Compound & Space group & System & Functional & Remark & (+/0) level relative to the valence band maximum [eV] \\
\hline
CaBa3Si2 & Ibam, orthorhombic & Ca_i & ML-HSE06 & further charges may be stable & 0.31 \\
MoTe2 & P-6m2, hexagonal & Mn_Mo & ML-r²SCAN+rVV10 with HSE06 band edges & further charges may be stable & 0.31 \\